Task: estimate the ML-r2SCAN meta-GGA result for As and Pt on each other's sites in BaPtAs (I41md) (charge: 0).
Answer: energy to exchange two nearby atoms 1.27 eV

Task: estimate the ML-r2SCAN meta-GGA result for the interchange of one B atom and one Zn atom in B<sub>2</sub>F<sub>2</sub>O<sub>6</sub>RaZn<sub>3</sub> (P-3) (charge: 0).
Answer: energy to exchange two nearby atoms 2.52 eV

Q: What does ML-r2SCAN meta-GGA give for the Ru_Ti + Ti_Ru antisite pair in Ca₃Ti₆Al₄Ru₃ (P4mm, No. 99) (charge: 0)?
A: The energy to exchange two nearby atoms is 0.97 eV.

Task: estimate the ML-r2SCAN meta-GGA result for the Si_Be + Be_Si antisite pair in phenacite (Be₂SiO₄) (charge: 0).
Answer: energy to exchange two nearby atoms 3.17 eV

Q: What does ML-r2SCAN meta-GGA give for Zr and Hf on each other's sites in HfZr8Nb7C16 (P-1) (charge: 0)?
A: The energy to exchange two nearby atoms is -0.16 eV.

Q: What does ML-r2SCAN+rVV10 give for the Ag_Hg + Hg_Ag antisite pair in Ag₂HgSiS₄ (I-42m, No. 121) (charge: 0)?
A: The energy to exchange two nearby atoms is 0.16 eV.

Task: estimate the ML-r2SCAN meta-GGA result for O and S on each other's sites in Bi2O2S (I4/mmm) (charge: 0).
Answer: energy to exchange two nearby atoms 3.06 eV

Task: estimate the ML-r2SCAN meta-GGA result for the O_Si + Si_O antisite pair in Cd₂Si(P₂O₇)₂ (C2/c, No. 15) (charge: 0).
Answer: energy to exchange two nearby atoms 11.23 eV

Q: What does ML-r2SCAN meta-GGA give for the Na_Sr + Sr_Na antisite pair in Na₂Sr₃O₄ (R-3m, No. 166) (charge: 0)?
A: The energy to exchange two nearby atoms is 0.95 eV.

Task: estimate the ML-r2SCAN meta-GGA result for the Co_N + N_Co antisite pair in CoMoN₂ (P6₃/mmc, No. 194) (charge: 0).
Answer: energy to exchange two nearby atoms 7.24 eV

Task: estimate the ML-r2SCAN meta-GGA result for Ga and Co on each other's sites in Co3Ga (Pm-3m) (charge: 0).
Answer: energy to exchange two nearby atoms 0.54 eV

Task: estimate the ML-r2SCAN+rVV10 result for the Mn_O + O_Mn antisite pair in Mn₈O₉ (R-3m, No. 166) (charge: 0).
Answer: energy to exchange two nearby atoms 7.19 eV

Task: estimate the ML-r2SCAN meta-GGA result for Mg and Ni on each other's sites in MgNi3S (Pm-3m) (charge: 0).
Answer: energy to exchange two nearby atoms 1.64 eV

Q: What does ML-r2SCAN meta-GGA give for the Pr_Tl + Tl_Pr antisite pair in Pr₃TlN (Pm-3m, No. 221) (charge: 0)?
A: The energy to exchange two nearby atoms is 4.13 eV.

Q: What does ML-r2SCAN meta-GGA give for the F_P + P_F antisite pair in Sr₂PF (Fd-3m, No. 227) (charge: 0)?
A: The energy to exchange two nearby atoms is 2.09 eV.

Q: What does ML-r2SCAN meta-GGA give for the Pu_Ba + Ba_Pu antisite pair in BaPuN₂ (P6₃/mmc, No. 194) (charge: 0)?
A: The energy to exchange two nearby atoms is 2.17 eV.